Machine-learning estimates, not calculations

C2/m AlNbO<sub>4</sub>(20-1) grown on Fm-3m MnS(100)
functional: surrogate r2SCAN+rVV10
work of separation: 0.7 J/m2